Machine-learning estimates, not calculations

Compound; Method; Remark; Work of separation W_sep [J/m²]
WC (10-10)/LaCd (111) interface; estimated r2SCAN+rVV10; -; 2.87
Ti (10-10)/AgGaS2 (101) interface; estimated r2SCAN+rVV10; this method failed a lab check: work of separation; 3.38
RbBr (110)/SiC2N4 (110) interface; estimated r2SCAN+rVV10; -; 0.26
CaO (100)/Nd2O3 (0001) interface; estimated r2SCAN+rVV10; -; 0.85
monoclinic Al2O3 (100)/LaYO3 (100) interface; estimated r2SCAN+rVV10; -; 1.27
Zr9S2 (001)/Nb3Al2C (100) interface; estimated r2SCAN+rVV10; -; 4.11
hexagonal La (0001)/TaO2 (100) interface; estimated r2SCAN+rVV10; -; 1.9
TiAlN2 (001) [rock salt (100)]/AgIn5Se8 (001) interface; estimated r2SCAN+rVV10; this method failed a lab check: work of separation; 1.17
P-421c Pd4Se(001) on Pm-3m Sr3SnO(110); estimated r2SCAN+rVV10; -; 2.28
Cu3Al (100)/NaInSe2 (01-12) interface; estimated r2SCAN+rVV10; this method failed a lab check: work of separation; 0.84
cubic ZnS (110)/NaLuS2 (10-14) interface; estimated r2SCAN+rVV10; -; 0.72
CuAu (101)/Os (10-11) interface; estimated r2SCAN+rVV10; -; 4.22
Nb3Pt (110)/Ni (110) interface; estimated r2SCAN+rVV10; -; 4.77
MnF2 (100)/AlF3 (0001) interface; estimated r2SCAN+rVV10; -; 1
CuAu (101)/IrSi (011) interface; estimated r2SCAN+rVV10; -; 2.62
Nb3Al2C (110)/LiTl (110) interface; estimated r2SCAN+rVV10; -; 1.93
Pd2Si (0001)/SrTl (111) interface; estimated r2SCAN+rVV10; -; 2.06
TiW (111) [bcc (111)]/AlN (0001)A interface; estimated r2SCAN+rVV10; this method failed a lab check: work of separation; 4.61
YScO3 (001)/Ba2MgWO6 (110) interface; estimated r2SCAN+rVV10; -; 1.72
Sr2SnS4 (100)/ScTaO4 (110) interface; estimated r2SCAN+rVV10; -; 0.84
TmIn3 (100)/BP (111)A interface; estimated r2SCAN+rVV10; this method failed a lab check: work of separation; 2.26
PtGe (101)/NbIr (110) interface; estimated r2SCAN+rVV10; -; 3.97
SnO2 (110)/CaMg2N2 (0001) interface; estimated r2SCAN+rVV10; -; 1.45
W2B (101)/NbPd3 (001) interface; estimated r2SCAN+rVV10; -; 5.3